# Learned estimates of DFT results for real and hypothetical materials (not calculations)

AuBa on an a-HfO2 substrate was studied in ML-r2SCAN (remark: a learned potential made the glass), where its unrelaxed work of separation equals 1.9 J/m².
Within ML-r2SCAN, a neutral Ni monovacancy (V(Ni)) in monoclinic NiCo3B2 [No. 5] (μ_Ni at the Ni-rich limit) is found to have a defect formation energy of 1.6 eV.
monoclinic Al2Mg2BaN4 [No. 8] was studied in ML-r2SCAN, where its κL (avg., isotopically pure, 300 K, r2SCAN-BTE) equals 13 W/m·K.
The (21-34) surface of rhombohedral Nd6SeO12 [No. 148] (from the bulk band edges) was studied in ML-r2SCAN (remark: 4f levels left out), where its VBM depth below vacuum equals 5.3 eV.